Machine-learning estimates, not calculations

surrogate r2SCAN+rVV10 predicts that P63/mmc NiSb(10-11) on Pm-3m TmIn3(110) has a work of separation of 2.3 J/m². surrogate r2SCAN+rVV10 gives a CsCl-type LiTl(111)/B2 TiTc(110) stack a work of separation of 2.1 J/m².